Predictions of a model fitted to DFT (not calculations)

ZnO/In$_{0.375}$Al$_{0.625}$N on Al$_{0.1875}$Ga$_{0.8125}$N(0001) by ML-HSE06 with spin–orbit coupling (remark: this method failed a lab check) => electron barrier from the first layer into the second -0.03 eV
amorphous Hf83Lu17 oxynitride with 30% N by ML-DFT-r2SCAN (remark: a learned potential made the glass) => static dielectric constant 21.9
AgGdO$_2$ [P6$_3$/mmc, no. 194], neutral Ag vacancy, Ag-rich by ML-DFT-r2SCAN => formation energy 2.04 eV
a-AlSiON (26 at.% Al, 12.8 at.% Si, 54.5 at.% O and 6.7 at.% N) by ML-DFT-r2SCAN (remark: a learned potential made the glass) => predicted gap with tail states 3.70 eV